Properties predicted by machine learning.

1. PbSnxTi1−xO3 (x = 0.5)/AgTaxSb1−xO3 (x = 0.75) heterostructure (substrate: SrSnO3(001)): an ML model of a dielectric-dependent hybrid+SOC (remark: this method failed a lab check) valence band offset (PbSn0.5Ti0.5O3 relative to AgTa0.75Sb0.25O3) 0.4 eV
2. Ba3ZnNb2O9 (P-3m1), W atom occupying a Nb lattice site: ML-HSE06 hybrid DFT (remark: further charges may be stable) transition level ε(1+/0) measured from the VBM 3.7 eV
3. film of tetragonal InBi(001) on triclinic HfZrO4(001) [baddeleyite (001)]: ML-r²SCAN+rVV10 (remark: this method failed a lab check) interface separation energy 0.4 J m-2
4. HfMn2S(110) slab (P4_2/n): ML-r2SCAN meta-GGA workfunction 3.6 eV